# Machine-learning estimates for real and hypothetical materials

crystal  space group  system  method  result
orthorhombic CdSiN₂  #33  at T = 300 K  ML-r²SCAN+rVV10  isotopically pure lattice thermal conductivity 27.0 W/(m K)
La₃Al₅O₁₂ garnet  -  at T = 300 K  ML-r2SCAN meta-GGA  isotopically pure lattice thermal conductivity 8.1 W/(m K)
LaSiO3  P-31m  at 300 K  ML-r2SCAN meta-GGA  isotopically pure lattice thermal conductivity 7.5 W/(m K)
monoclinic CuMnAlSe₃  #8  at T = 300 K  ML-r²SCAN+rVV10  isotopically pure lattice thermal conductivity 5.3 W/(m K)
hexagonal Cs₁₀K₃Bi₅Ru₂  #194  temperature: 300  ML-r²SCAN+rVV10  mean lattice thermal conductivity with one isotope of each element at 300 K by the Boltzmann equation in r2SCAN 0.297 W/(m K)
monoclinic Ge₂TeSO₂  #14  at T = 300 K  ML-r²SCAN+rVV10  isotopically pure lattice thermal conductivity 2.05 W/(m K)
monoclinic Si₁₅O₈N₁₄  #7  at T = 300 K  ML-r²SCAN+rVV10  isotopically pure lattice thermal conductivity 46 W/(m K)
Bi3InSe6  Pm  -  ML-r²SCAN+rVV10  mean lattice thermal conductivity with one isotope of each element at 300 K by the Boltzmann equation in r2SCAN 0.79 W/(m K)
KEuAsSe3  P21/c  at 300 K  ML-r²SCAN+rVV10  isotopically pure lattice thermal conductivity 0.56 W/(m K)
orthorhombic KLa₁₀Sc₃SiO₂₂  #19  temperature: 300  ML-r2SCAN meta-GGA  mean lattice thermal conductivity with one isotope of each element at 300 K by the Boltzmann equation in r2SCAN 1.79 W/(m K)
monoclinic LaSbO₄ (lanthanum orthoantimonate)  #13  temperature: 300  ML-r2SCAN meta-GGA  mean lattice thermal conductivity with one isotope of each element at 300 K by the Boltzmann equation in r2SCAN 6.2 W/(m K)
SrLaInO4  Pmc21  at 300 K  ML-r2SCAN meta-GGA  isotopically pure lattice thermal conductivity 3.4 W/(m K)
orthorhombic BaSn₃S₄  #31  -  ML-r²SCAN+rVV10  mean lattice thermal conductivity with one isotope of each element at 300 K by the Boltzmann equation in r2SCAN 0.93 W/(m K)
orthorhombic ordered Rb₂CuSb₀.₅As₀.₅  #38  at T = 300 K  ML-r²SCAN+rVV10  isotopically pure lattice thermal conductivity 0.71 W/(m K)
BaSr3Mn4O12  Pmmn  at 300 K  ML-r2SCAN meta-GGA  isotopically pure lattice thermal conductivity 5.0 W/(m K)
hexagonal LaCoWO₆  #182  temperature: 300  ML-r2SCAN meta-GGA  mean lattice thermal conductivity with one isotope of each element at 300 K by the Boltzmann equation in r2SCAN 5.9 W/(m K)
cubic BaSrMgWO₆  #216  at T = 300 K  ML-r2SCAN meta-GGA  isotopically pure lattice thermal conductivity 3.02 W/(m K)
cubic YPtSb (yttrium platinum antimonide)  #216  at T = 300 K  ML-r2SCAN meta-GGA  isotopically pure lattice thermal conductivity 4.7 W/(m K)
orthorhombic Cs₂BiNi₂  #63  -  ML-r2SCAN meta-GGA  mean lattice thermal conductivity with one isotope of each element at 300 K by the Boltzmann equation in r2SCAN 0.60 W/(m K)
monoclinic Ca₃SeO₆  #14  -  ML-r2SCAN meta-GGA  mean lattice thermal conductivity with one isotope of each element at 300 K by the Boltzmann equation in r2SCAN 3.6 W/(m K)
triclinic Nb₃Se₉I₂Br  #2  temperature: 300  ML-r²SCAN+rVV10  mean lattice thermal conductivity with one isotope of each element at 300 K by the Boltzmann equation in r2SCAN 1.38 W/(m K)
monoclinic LiAg₂PS₄  #5  at T = 300 K  ML-r2SCAN meta-GGA  isotopically pure lattice thermal conductivity 0.57 W/(m K)
C8H4N2S2  P21/c  at 300 K  ML-r²SCAN+rVV10  isotopically pure lattice thermal conductivity 2.00 W/(m K)
tetragonal CuHg₂BS₄  #82  -  ML-r²SCAN+rVV10  mean lattice thermal conductivity with one isotope of each element at 300 K by the Boltzmann equation in r2SCAN 0.75 W/(m K)